These calculated values have been blurred a little, so none is exact.

[approximate r2SCAN (VASP, relaxed)] The electron SBH shift for In-doped a-Ti₀.₅₀Si₀.₅₀/Si contact sample 11 (dopant on Si site 1, layer 1, coordination: 3 Ti + 3 Si) is about 0.1 eV.
Evaluating the electron SBH shift for the P-doped a-Ti₀.₅₀(Si,Ge)0.50/Si₀.₅Ge₀.₅ contact (sample 22, dopant on Ge site 3 in plane 4, with 2 Ge and 2 Si neighbors) with approximate r2SCAN (VASP, unrelaxed) gives -0.5 eV.
Applied to a-Ti₀.₃₃Si₀.₆₇/Si (contact sample 4, dopant: P_Si, plane 3, site 1, NN: 4 Si), approximate HSE06 + spin-orbit coupling gives the electron SBH shift as about -0.8 eV.
For Al-doped a-Ti₀.₅₀Si₀.₅₀/Si contact sample 10 (dopant on Si site 3, layer 1, coordination: 2 Ti + 3 Si), the electron SBH shift expected from approximate r2SCAN (VASP, relaxed) is about 0.18 eV.
System: substitutional Sn on Si site 11 (6 Ti and 2 Si neighbors) in the film of the amorphous Ti₀.₆₂Si₀.₃₈/Si contact (sample 2); functional: approximate r2SCAN (VASP, relaxed); electron SBH shift: -0.20 eV.
